Machine-learning estimates, not calculations

Q: What does ML-r2SCAN+rVV10 give for the Au(001)/Nb2O5(111) (B-type pentoxide type) interface (remark: this method failed a lab check: a work of adhesion's change between two substrates)?
A: The ideal work of separation is 0.57 J m⁻².

Q: What does ML-r2SCAN+rVV10 give for Pm-3m AuZn(100) on P-3m1 CaI2(0001) (remark: this method failed a lab check: work of separation)?
A: The ideal work of separation is 0.25 J m⁻².

Task: estimate the ML-r2SCAN+rVV10 result for tetragonal Zr3Si(100) on a cubic ZnAl2O4(100) substrate (remark: this method failed a lab check: work of separation).
Answer: ideal work of separation 3.47 J m⁻²

Task: estimate the ML-r2SCAN+rVV10 result for hexagonal Ru(0001) on a cubic Ba2MgWO6(111) substrate (remark: this method failed a lab check: work of separation).
Answer: ideal work of separation 0.94 J m⁻²

Q: What does ML-r2SCAN+rVV10 give for Fm-3m NdTe(100) on I-43d Cu15Si4(100)?
A: The ideal work of separation is 1.66 J m⁻².

Q: What does ML-r2SCAN+rVV10 give for hexagonal Ru(0001) on a rhombohedral KNdS2(10-14) substrate (remark: this method failed a lab check: work of separation)?
A: The ideal work of separation is 1.51 J m⁻².

Task: estimate the ML-r2SCAN+rVV10 result for orthorhombic Co2Si(100) on a cubic Ni3Ge(111) substrate.
Answer: ideal work of separation 3.88 J m⁻²

Task: estimate the ML-r2SCAN+rVV10 result for hexagonal WC(10-10) on a cubic BP(100) substrate (remark: this method failed a lab check: work of separation).
Answer: ideal work of separation 3.63 J m⁻²